Estimates for ideal, clean interfaces

- Bi(01-12) on top of MgPd(110): surrogate r2SCAN+rVV10 work of separation 1.42 J/m²